Machine-learning estimates for known or invented materials (not simulated directly):

ML-r²SCAN run on PdBi2 contact on InAs (110) finished: interface energy = 0.61 J/m^2
ML-r²SCAN run on RaTa4O11 (space group P6_322) finished: Tr(κL)/3 of the isotopically pure material at 300 K (BTE, r2SCAN functional) = 2.31 W m⁻¹ K⁻¹
ML-r2SCAN on a learned potential's paths run on HgInGaSnP4 (space group I-4), Ga migration by the vacancy mechanism, charge: 3, path: the easiest finished: migration energy = 2.09 eV
ML-r²SCAN run on Sr7CaP4F4 (space group R3) finished: optical dielectric constant calculated with r2SCAN = 5.25
ML-r2SCAN with HSE06's shift run on glassy 35.9Al2O3-35.9SiO2-26.2MgO-2.1B2O3 (mol%) (remark: a learned potential made the glass; this method failed a lab check) finished: predicted Tauc band gap = 5.76 eV
ML-r2SCAN+rVV10 run on TaPO4 (space group P21/m) finished: hole eff. mass = 1.44 m0
ML-r2SCAN, from the Fermi surface run on MoCr2Ni9 (space group Fmmm) finished: mean intraband plasma frequency = 2.52 eV
ML-r2SCAN+U run on Zn3NiFe8O16 (space group P-4m2), absolute temperature 300 K finished: kL (no isotope scattering) = 18.9 W m⁻¹ K⁻¹
ML-r2SCAN+rVV10 run on Al4Ga8Ge3S12 (space group P-1) finished: enthalpy of formation = -0.77 eV per atom
ML-HSE06 run on NaAcTe2 (space group R-3m) finished: electronic part of the relative permittivity (εel) = 5.88
ML-r²SCAN run on In5Sb3As2O20 (space group P2_1/c), (10-1) face finished: E_vac − E_VBM = 7.26 eV
ML-r²SCAN run on GdNiGe3 (space group I4mm), (100) face finished: surface energy σ = 0.87 J/m^2